AuCu on top of AlGaN2(000-1) by ML-r²SCAN with HSE06 band edges (remark: this method failed a lab check) -> Schottky barrier height for electrons 3.12 eV
Pt5Ga3 on top of 6H-SiC(0001) by ML-r2SCAN -> interface energy E_int 0.77 J/m^2
PbTi3O7(100)/lithium zinc phosphide (110) heterointerface by ML-r²SCAN+rVV10 with HSE06 band edges -> valence band offset E_v(PbTi3O7) − E_v(LiZnP) -2.22 eV
InxGa1−xAs (x = 0.9375)/In0.1875Al0.8125P0.25Sb0.75 interface grown on InAs(110) by ML-HSE06 + spin-orbit coupling (remark: this method failed a lab check) -> conduction band offset E_c(In0.1875Al0.8125P0.25Sb0.75) − E_c(In0.9375Ga0.0625As) 1.30 eV